Machine-learning estimates, not calculations

α-quartz SiO2, F on O's site next to interstitial O / ML-estimated HSE06 (remark: shallow levels aren't counted) / transition level above valence band (0/-1): 2.4 eV
monoclinic HfO2, Sc_Hf-Si_O complex / ML-HSE06 / binding energy for all-neutral constituents: 3.08 eV
4H-SiC [P63mc], Ge on Si's site next to Se on Si's site / estimated HSE06 / binding energy with the Fermi level at the valence band's top: -0.02 eV
tungstenite (WS2) [P63/mmc], 1NN complex of one Mg atom in place of a host W atom with a single Mg atom replacing W / surrogate HSE06 / binding energy in the neutral charge state: 1.59 eV